* monoclinic Ag₆AsPSe₈ (space group C2): ML-r2SCAN+rVV10 shear-wave speed c_s 1.44 km/s
* orthorhombic yttrium palladium germanide (Y₅Pd₄Ge₆) (space group Immm): ML-DFT (r2SCAN) shear-wave speed c_s 2.90 km/s
* rhombohedral CsRu(NH₃)₆(IO₄)₂I₂ (space group R3̄): ML-r2SCAN+rVV10 shear-wave speed c_s 1.55 km/s
* orthorhombic strontium zinc silicide (Sr₄ZnSi₃) (space group Amm2): ML-DFT (r2SCAN) shear-wave speed c_s 2.84 km/s
* LaHfCo6 (space group P4/mmm): ML-DFT (r2SCAN) shear-wave speed c_s 1.96 km/s
* trigonal radium gallium hafnium oxide (Ra₃Ga₂HfO₈) (space group P3̄m1): ML-DFT (r2SCAN) shear-wave speed c_s 2.61 km/s
* tetragonal Ti₂CrRh₉ intermetallic (space group P4/mmm): ML-DFT (r2SCAN) shear-wave speed c_s 3.62 km/s
* Ca4NiPt3 (space group Pmm2): ML-DFT (r2SCAN) shear-wave speed c_s 1.98 km/s